# ML estimates

monolayer α-In2Se3 (tetrahedral In down) on Os(10-10) / ML-r²SCAN+rVV10 / unrelaxed work of separation 4.05 J/m²
ML GaSe contacted by W(110) / ML-r²SCAN+rVV10 / unrelaxed work of separation 1.78 J/m²
ML MoTe₂ contacted by CoSi₂(111) / ML-r²SCAN+rVV10 / unrelaxed work of separation 0.42 J/m²
monolayer MoS2 on ZrN(100) / ML-r²SCAN+rVV10 / unrelaxed work of separation 1.27 J/m²